- Bi₂Te₃(0001) (R-3m) with a Cu₂ZnGeSe₄(101) (I-42m) overlayer: ML-r2SCAN+rVV10 (remark: this method failed a lab check) work of separation 0.3 J/m²
- Bi₂Te₂Se(0001) (R-3m) with a KErS₂(0001) (R-3m) overlayer: ML-r2SCAN+rVV10 (remark: this method failed a lab check) work of separation 0.2 J/m²
- ZnO₂H₂(001) (P2₁2₁2₁) with a PtSi(101) (Pnma) overlayer: ML-r2SCAN+rVV10 (remark: this method failed a lab check) work of separation 1.4 J/m²
- AgGaS₂(103) (I-42d) with a BaNb₇O₉(001) (P4/mmm) overlayer: ML-r2SCAN+rVV10 (remark: this method failed a lab check) work of separation 1.0 J/m²
- SiO₂(001) (P4₁2₁2) with a TiC(100) (Fm-3m) overlayer: ML-r2SCAN+rVV10 (remark: this method failed a lab check) work of separation 1.6 J/m²
- Fm-3m Pt(111) on R-3c Ba3W2O9(11-20): ML-r2SCAN+rVV10 (remark: this method failed a lab check) work of separation 0.7 J/m²
- R-3m KLaTe2(10-14) on Fm-3m NaBr(100): ML-r2SCAN+rVV10 (remark: this method failed a lab check) work of separation 0.4 J/m²
- Pnma BaH2(011) on I-42d CuInSe2(110): ML-r2SCAN+rVV10 (remark: this method failed a lab check) work of separation 1.1 J/m²
- CdS(110) (F-43m) with a MoS₂(0001) (R3m) overlayer: ML-r2SCAN+rVV10 (remark: this method failed a lab check) work of separation 0.3 J/m²
- Si₃N₄(0001) (P6₃/m) with a Se(10-10) (P3₁21) overlayer: ML-r2SCAN+rVV10 (remark: this method failed a lab check) work of separation 1.1 J/m²
- P21 HfZrO4(001) [ferroelectric hafnia (100)] on I41/amd NbBO4(110): ML-r2SCAN+rVV10 (remark: this method failed a lab check) work of separation 2.1 J/m²
- La₂SiO₅(100) (P2₁/c) with a Fe(100) (Im-3m) overlayer, coincidence cell 2: ML-r2SCAN+rVV10 (remark: this method failed a lab check) work of separation 1.1 J/m²
- C2/m BaBiO3(111) on Fm-3m TiN(100): ML-r2SCAN+rVV10 (remark: this method failed a lab check) work of separation 2.4 J/m²
- Ba₂BiSbO₆(10-11) (R-3) with a PtCoO₂(01-12) (R-3m) overlayer: ML-r2SCAN+rVV10 (remark: this method failed a lab check) work of separation 0.9 J/m²
- TlF(001) (Pbcm) with a Pm(0001) (P6₃/mmc) overlayer: ML-r2SCAN+rVV10 (remark: this method failed a lab check) work of separation 1.5 J/m²
- Li₂S(110) (Fm-3m) with a Cu₂CdSiS₄(010) (Pmn2₁) overlayer: ML-r2SCAN+rVV10 (remark: this method failed a lab check) work of separation 0.5 J/m²
- Ca₂Ge(001) (Pnma) with a NdB₃O₆(10-1) (C2/c) overlayer: ML-r2SCAN+rVV10 (remark: this method failed a lab check) work of separation 0.9 J/m²
- Ni(111) (Fm-3m) with a Ta₃AlC₂(0001) (P6₃/mmc) overlayer: ML-r2SCAN+rVV10 (remark: this method failed a lab check) work of separation 5.4 J/m²
- P63/mmc Co(10-11) on Immm RbO(013), fit 2: ML-r2SCAN+rVV10 (remark: this method failed a lab check) work of separation 0.5 J/m²
- CdS(10-10) (P6₃mc) with a CaO(100) (Fm-3m) overlayer, coincidence cell 2: ML-r2SCAN+rVV10 (remark: this method failed a lab check) work of separation 0.6 J/m²
- Fd-3m ZrW2(111) on P63/mmc Ru(10-10), fit 3: ML-r2SCAN+rVV10 (remark: this method failed a lab check) work of separation 6.2 J/m²
- CaPtF₆(01-12) (R-3) with a MoN(11-20) (P6₃mc) overlayer: ML-r2SCAN+rVV10 (remark: this method failed a lab check) work of separation 2.5 J/m²
- KH(100) (Fm-3m) with an OsAs₂(010) (Pnnm) overlayer: ML-r2SCAN+rVV10 (remark: this method failed a lab check) work of separation 0.4 J/m²
- SnO(001) (P4/nmm) with a ZrCoBi(110) (F-43m) overlayer: ML-r2SCAN+rVV10 (remark: this method failed a lab check) work of separation 1.0 J/m²
- V(100) (Im-3m) with a Ru(10-10) (P6₃/mmc) overlayer: ML-r2SCAN+rVV10 (remark: this method failed a lab check) work of separation 5.9 J/m²
- BaSe(100) (Fm-3m) with a MoTe₂(0001) (P6₃/mmc) overlayer, coincidence cell 2: ML-r2SCAN+rVV10 (remark: this method failed a lab check) work of separation 0.3 J/m²
- BaS(100) (Fm-3m) with a CuCrO₂(1-102) (R-3m) overlayer: ML-r2SCAN+rVV10 (remark: this method failed a lab check) work of separation 0.7 J/m²
- AlSb(110) (F-43m) with an InP(111)A (F-43m) overlayer: ML-r2SCAN+rVV10 (remark: this method failed a lab check) work of separation 1.2 J/m²
- CoPt(100) (P4/mmm) with a CaO(100) (Fm-3m) overlayer: ML-r2SCAN+rVV10 (remark: this method failed a lab check) work of separation 1.5 J/m²
- Nb₂GaC(0001) (P6₃/mmc) with a Pt(100) (Fm-3m) overlayer: ML-r2SCAN+rVV10 (remark: this method failed a lab check) work of separation 6.4 J/m²
- Zr₂N₂S(0001) (P6₃/mmc) with a SrSn₂As₂(0001) (R-3m) overlayer: ML-r2SCAN+rVV10 (remark: this method failed a lab check) work of separation 0.4 J/m²
- C2/m Nb2Se(001) on Cmcm SnSe(010): ML-r2SCAN+rVV10 (remark: this method failed a lab check) work of separation 0.7 J/m²